Estimated by a model fitted to DFT

Compound; Method; W_sep [J m-2]
tungsten (110) [Im-3m] with a scandium arsenide (100) [Fm-3m] overlayer; ML-predicted r2SCAN+rVV10; 2.8
V3B4 (001) [Immm] with a vanadium (100) [Im-3m] overlayer; ML-predicted r2SCAN+rVV10; 7